Estimates, from a fitted model

For each compound: ML-estimated total thermal conductivity [W/(m K)]; ML-estimated bulk modulus [GPa]
Cu3BiSe4 4.34, 61
Sb0.92P0.08 7.8, 41.4
Cr1 La1 O1 Se2 1.97, 89
RbSb3Br10 0.395, 12.3
monoclinic Br5 N1 Si2 (space group P2$_{1}$/c, no. 14) 1.25, 9.7
cubic K$_{0.96}$Na$_{0.04}$F (space group Fm-3m, no. 225) 4.33, 31.7
cubic Co3 Ge3 Sb4 (space group I-43d, no. 220) 3.93, 105
Ce1 Cs2 H6 Na1 1.61, 18.8
Sr3Hf2O7 2.78, 145
CuCr0.97Sn1.03S4 1.28, 78
V3NiO6 4.53, 187
As2 B1 Li2 Na1 O8 2.78, 55
O8 Pd1 Tc1 W2 3.28, 147
As5 Ge1 Mg1 Rb5 Si1 0.85, 22.4
Zn$_{2}$Sn$_{0.8}$Si$_{0.2}$ 26.4, 61
Ge2 Sb2 Sm5 2.58, 67